To the reader: each result here is what a machine-learned model estimates the named functional would give, not a calculation or measurement. Some random noise has been added.

Our surrogate r2SCAN estimate of the work of adhesion (energy per area to part the interface into relaxed surfaces, leaving the impurity where the energy is lower) for an overlayer of CuPd(110) on La2SiO5(-101) (X1 oxyorthosilicate structure) with O at a dose of 1.1e15 cm^-2 at the buried interface (remark: not checked against measurements) is 0.7 J/m2.
Within the surrogate HSE06 approximation, the pair binding energy for the nearest-neighbour configuration of the Br_Se substitutional defect and an added Li atom on top of the layer in monolayer MoSe2 (remark: all defects neutral) takes the value about 0.8 eV.
This section concerns the vacancy-centred AsGa2V cluster in silicon, whose cluster binding energy (isolated neutral vacancy and dopants minus the neutral cluster) in surrogate HSE06 is about 4.4 eV.
In surrogate HSE06, the binding energy (energy released when two neutral defects form a neutral pair) associated with the H-on-S substitution next to P occupying one S site in monolayer MoS2 is 0.78 eV.
The surrogate r2SCAN+rVV10 prediction for the work of separation of TiSi2(111) (C49 structure) covered first with S at a dose of 2.9e14 cm^-2 and then with Al3Sc(111) (remark: this method has passed no lab check, and failed one on pairs that react) is 1.5 J/m².
For the N_i defect at the boundary between Si(001) and a film of amorphous ScTaO4 (remark: an idealized interface; a learned potential made the glass), surrogate r2SCAN gives the segregation energy (minimum dopant energy over interface sites minus its energy within the semiconductor) as -1.2 eV.
Within the surrogate HSE06 approximation, the pair binding energy for a pair of adjacent defects in SiGe, ordered as zinc blende (the real alloy is random) comprising Al at a site normally held by Ge and Pd at an interstitial site (remark: all defects neutral) takes the value 1.32 eV.
System: the Cl interstitial located at the Si(110)/Y boundary (remark: an idealized interface); functional: surrogate r2SCAN; segregation energy (energy change on moving the dopant from inside the semiconductor to its most stable interface site): about -4.3 eV.
Modelling an interstitial Li atom held at the vacancy-dopant cluster Ga2V in germanium with surrogate HSE06, one finds that the attachment energy (one extra neutral interstitial joining a neutral cluster, positive if bound) is 1.1 eV.
Within the surrogate r2SCAN+rVV10 approximation, the relaxed work of separation (cost per unit area of detaching the film, with the impurity on the more favourable face) for an overlayer of Ta(110) on Ti-ended Mn5Si3-type Ti5Si3(0001) with Cr at a dose of 4.2e14 cm^-2 at the buried interface (remark: this method has passed no lab check, and failed one on pairs that react) takes the value about 4.21 J/m2.
Q: What is the surrogate HSE06 association energy (energy released on pairing, with all species neutral) for Se on the Si sublattice as a nearest neighbour of an interstitial Cu atom in silicon? A: about 0.16 eV.
Method: surrogate r2SCAN; property: segregation energy; structure: Hf at an interstitial site at an interface site in the Lu/Si(001) stack (remark: an idealized interface); value: -3.2 eV.
Estimated pair binding strength (energy by which the neutral pair lies below its separate neutral constituents) for an interstitial C atom adjacent to Pt substituting for Ge in SiGe, ordered as zinc blende (the real alloy is random) (surrogate HSE06): about 0.9 eV.
The predicted interstitial trapping energy for one Au atom in an interstitial position trapped by a vacancy whose nearest neighbours include three S in germanium (remark: all defects neutral), using surrogate HSE06, is 2.6 eV.
What does surrogate HSE06 give for the pair binding strength (energy by which the neutral pair lies below its separate neutral constituents) of a pair of adjacent defects in MoS2 (P63/mmc) comprising Co substituting for Mo and N at an interstitial site? 2.0 eV.
